Estimated by a model fitted to DFT

Compound & Theory & Remark & Result \\
\hline
NbAs(101) on top of Rh(111) & estimated r2SCAN+rVV10 & - & work per unit area to separate the interface into two free surfaces 4.09 J/m^2 \\
K2Se3(110) on top of trigonal Pr2O3(0001) & estimated r2SCAN+rVV10 & - & work per unit area to separate the interface into two free surfaces 0.74 J/m^2 \\
RuO2(100) on top of TaB(001) & estimated r2SCAN+rVV10 & - & work per unit area to separate the interface into two free surfaces 4.15 J/m^2 \\
TiSi(001) on top of CaSO4(001) & estimated r2SCAN+rVV10 & this method failed a lab check: work of separation & work per unit area to separate the interface into two free surfaces 0.49 J/m^2 \\
P63/mcm Sc5Si3(0001) on R-3m TlBiS2(0001) & estimated r2SCAN+rVV10 & this method failed a lab check: work of separation & work per unit area to separate the interface into two free surfaces 1.48 J/m^2 \\
Cmmm Nb5B6(010) on P63/mmc AuSn(10-11) & estimated r2SCAN+rVV10 & - & work per unit area to separate the interface into two free surfaces 3.25 J/m^2 \\
YPt2(111) on top of AlPO4(10-10) & estimated r2SCAN+rVV10 & this method failed a lab check: work of separation & work per unit area to separate the interface into two free surfaces 2.05 J/m^2 \\
InTe(111) on top of SrTl(111) & estimated r2SCAN+rVV10 & - & work per unit area to separate the interface into two free surfaces 1.27 J/m^2 \\
DyCl3(010) on top of Rb2HgO2(101) & estimated r2SCAN+rVV10 & - & work per unit area to separate the interface into two free surfaces 0.25 J/m^2 \\
P-421c Pd4S(001) on P42/mnm MgSb2O6(001) & estimated r2SCAN+rVV10 & this method failed a lab check: work of separation & work per unit area to separate the interface into two free surfaces 2.04 J/m^2 \\
Pt3Si(110) on top of Mo2C(010) & estimated r2SCAN+rVV10 & - & work per unit area to separate the interface into two free surfaces 4.29 J/m^2 \\
Ta2N(10-10) on top of BaSnF6(01-12) & estimated r2SCAN+rVV10 & this method failed a lab check: work of separation & work per unit area to separate the interface into two free surfaces 1.76 J/m^2 \\
Fm-3m ScSb(100) on F-43m ZnS(110) & estimated r2SCAN+rVV10 & this method failed a lab check: work of separation & work per unit area to separate the interface into two free surfaces 0.37 J/m^2 \\
Nb5Te4(110) on top of PdCoO2(0001) & estimated r2SCAN+rVV10 & - & work per unit area to separate the interface into two free surfaces 2.86 J/m^2 \\
P4/mmm FePd(101) on P-1 CaGe2O5(100) & estimated r2SCAN+rVV10 & this method failed a lab check: work of separation & work per unit area to separate the interface into two free surfaces 1.01 J/m^2 \\
Ga(010) on Nb-ended NbB2(0001) (aluminium diboride structure) & estimated r2SCAN+rVV10 & this method has passed no lab check, and failed one on pairs that react & reversible work per unit area to separate the interface into two free surfaces 3.87 J/m^2 \\
Rh(110) on top of Zr5Al3C(10-10) & estimated r2SCAN+rVV10 & - & work per unit area to separate the interface into two free surfaces 5.11 J/m^2 \\
I4/mmm Rb2HgO2(001) on P-3m1 AgScSe2(0001) & estimated r2SCAN+rVV10 & - & work per unit area to separate the interface into two free surfaces 0.82 J/m^2 \\
RuO2(110) on top of W2C(111) & estimated r2SCAN+rVV10 & - & work per unit area to separate the interface into two free surfaces 4.08 J/m^2 \\
Pm-3m LuMg(100) on Pnma CuSbS2(001) & estimated r2SCAN+rVV10 & this method failed a lab check: work of separation & work per unit area to separate the interface into two free surfaces 4.31 J/m^2 \\
ScNiSb(110) on top of TiO2(101) [P42/mnm] & estimated r2SCAN+rVV10 & - & work per unit area to separate the interface into two free surfaces 1.59 J/m^2 \\
P63/mmc Ru(0001) on P4/mmm FePt(001) & estimated r2SCAN+rVV10 & - & work per unit area to separate the interface into two free surfaces 5.17 J/m^2 \\
BaMoO3(100) on top of Pt3Te4(0001) & estimated r2SCAN+rVV10 & - & work per unit area to separate the interface into two free surfaces 0.98 J/m^2 \\
Pm-3m Ni3Ge(111) on I4/mmm MoSi2(110) & estimated r2SCAN+rVV10 & - & work per unit area to separate the interface into two free surfaces 4.18 J/m^2 \\